# Learned estimates of DFT results

Y2Ni5Cu5 (space group Pmmm, no. 47) by ML-r²SCAN => bulk resistivity at room temperature 13 μΩ cm
Sr2Ca3Y5Pt5Rh5 (space group P-3m1, no. 164) by ML-PBEsol => bulk resistivity at room temperature 15 μΩ cm
SrGaSb (space group P63/mmc, no. 194) by ML-r²SCAN => bulk resistivity at room temperature 71 μΩ cm
CaTcBi2 (space group Cm, no. 8) by ML-PBEsol => bulk resistivity at room temperature 93 μΩ cm
Y2Hf5Mg12N7 (space group Pmmm) by ML-PBEsol => bulk resistivity at room temperature 19 μΩ cm
CaGaAl (space group P63mc) by ML-r²SCAN => bulk resistivity at room temperature 27 μΩ cm
Li3La3Ge6Mo3W (space group R3m, no. 160) by ML-PBEsol+SOC => bulk resistivity at room temperature 115 μΩ cm
Ca7Ni8HgSb8 (space group P6/mmm, no. 191) by ML-PBEsol => bulk resistivity at room temperature 37 μΩ cm
Zn3Ga2 (space group R-3m, no. 166) by ML-PBEsol => bulk resistivity at room temperature 6 μΩ cm
ZrPt2P2 (space group P-3m1, no. 164) by ML-r²SCAN => bulk resistivity at room temperature 37 μΩ cm
Ca3Sc3Co2Si4 (space group P3, no. 143) by ML-r²SCAN => bulk resistivity at room temperature 113 μΩ cm
Tm2MgSn2H (space group P-3) by ML-r²SCAN => bulk resistivity at room temperature 50 μΩ cm
LaZrTa2CuO (space group I4/mmm, no. 139) by ML-PBEsol => bulk resistivity at room temperature 40 μΩ cm
Al3V8In21B32 (space group Pmm2) by ML-PBEsol => bulk resistivity at room temperature 22 μΩ cm
GeLaTe3 (space group R3m) by ML-PBEsol+SOC => bulk resistivity at room temperature 72 μΩ cm
LaSnSe (space group P4/nmm) by ML-r²SCAN => bulk resistivity at room temperature 41 μΩ cm
Hf4CP3 (space group Pm-3m) by ML-PBEsol+SOC => bulk resistivity at room temperature 19 μΩ cm
YCo4Si (space group Cmmm, no. 65) by ML-r²SCAN => bulk resistivity at room temperature 28 μΩ cm
Tm2Nb2Sn (space group P4/mbm) by ML-r²SCAN => bulk resistivity at room temperature 85 μΩ cm
Ni2Au (space group P6/mmm) by ML-r²SCAN => bulk resistivity at room temperature 6 μΩ cm
Zn5Ni10Ag2Au3 (space group Fm-3m, no. 225) by ML-r²SCAN => bulk resistivity at room temperature 8 μΩ cm
Eu2Pt3Sn5 (space group Cmc21, no. 36) by ML-r²SCAN => bulk resistivity at room temperature 50 μΩ cm
Hf3P2S3 (space group P2/m, no. 10) by ML-r²SCAN => bulk resistivity at room temperature 49 μΩ cm
Ca2Ir3As4 (space group Fmmm, no. 69) by ML-PBEsol => bulk resistivity at room temperature 147 μΩ cm